Estimates, from a fitted model

For each compound: ML-estimated band gap [electronvolts]; ML-estimated bulk modulus [GPa]; ML-estimated formation enthalpy [eV atom⁻¹]; ML-estimated atomic volume [Å³]; ML-estimated Debye temperature [kelvin]
titanium zinc chromium oxide (TiZn$_2$CrO$_7$) (P2$_1$, No. 4): 2.36 77 -2.17 12.91 400
Sc$_2$Te$_{1.5}$S$_{1.5}$O$_9$: 4.24 41.1 -2.24 14.35 320
V$_2$F$_{0.9024}$Br$_{0.0376}$: 0.82 145 -1.34 12.41 440
copper strontium oxide (Cu$_{0.8}$Sr$_{0.2}$O$_2$): 1.16 60 -0.75 12.55 340
Mg$_9$As$_3$Se$_{12}$I$_4$Cl$_3$: 2.17 24.0 -1.03 27.4 200
CaIrGd2O8: 1.01 132 -2.56 13.05 360
In0.9Y0.1N: 1.39 129 -0.26 15.43 380
KSb$_3$S$_5$: 1.85 21.6 -0.53 26.4 190